# Neural-network predictions for real and hypothetical materials (not first-principles results)

[ML-r2SCAN with HSE06's shift] melt-quenched amorphous Al₀.₅₈Ge₀.₄₂O₁.₇₁ (remark: a learned potential made the glass; this method failed a lab check): predicted Tauc optical gap = 4.6 eV